Estimated by a model fitted to DFT

## Cu2HgSiSe4(010) (Pmn21)/YCuS2(001) (Pnma)
ML-r²SCAN+rVV10 results
work of separation: 0.46 J/m²

## Ag(100) (Fm-3m)/Mg(10-11) (P63/mmc)
ML-r²SCAN+rVV10 results
work of separation: 1.99 J/m²

## VNi3(001) (I4/mmm)/SmRh(100) (Pm-3m)
ML-r²SCAN+rVV10 results
work of separation: 4.79 J/m²

## CuAu(101)/corundum-structured Al2O3(11−20)
ML-r²SCAN+rVV10 results
remark: this method failed a lab check: a work of adhesion's change between two substrates
work of separation: 1.23 J/m²

## Pd3B(001) (Pnma)/ZnTe(110) (F-43m)
ML-r²SCAN+rVV10 results
remark: this method failed a lab check: work of separation
work of separation: 1.26 J/m²

## CoAl(110) (Pm-3m)/ZrMo2O8(001) (C2/c)
ML-r²SCAN+rVV10 results
remark: this method failed a lab check: work of separation
work of separation: 1.42 J/m²

## Hf(0001)/GaN(10−10)
ML-r²SCAN+rVV10 results
remark: this method failed its lab check
work of separation: 3.12 J/m²

## ZnS(110) (F-43m)/NdAlO3(10-14) (R-3c)
ML-r²SCAN+rVV10 results
work of separation: 0.89 J/m²

## ZrB2(0001) (P6/mmm)/LaCd(100) (Pm-3m)
ML-r²SCAN+rVV10 results
work of separation: 3.87 J/m²

## Pm-3m SrTl(110) on P63/mmc Pt2Si3(0001)
ML-r²SCAN+rVV10 results
work of separation: 2 J/m²

## Co(0001)/CeO2(110)
ML-r²SCAN+rVV10 results
remark: this method failed a lab check: a work of adhesion's change between two substrates
work of separation: 1.61 J/m²

## V3Sn(100) (Pm-3n)/MgS(100) (Fm-3m)
ML-r²SCAN+rVV10 results
remark: this method failed a lab check: work of separation
work of separation: 1.08 J/m²

## PtCoO2(11-20) (R-3m)/RbTmO2(0001) (R-3m)
ML-r²SCAN+rVV10 results
remark: this method failed a lab check: work of separation
work of separation: 0.54 J/m²

## Cr2AlC(0001) (P63/mmc)/Ni(111) (Fm-3m)
ML-r²SCAN+rVV10 results
work of separation: 5.43 J/m²

## SrZrO3(100) (Pm-3m)/SiSe2(110) (Ibam)
ML-r²SCAN+rVV10 results
work of separation: 0.39 J/m²

## ZrTe2(0001) (P-3m1)/TaN(11-20) (P-62m)
ML-r²SCAN+rVV10 results
work of separation: 0.34 J/m²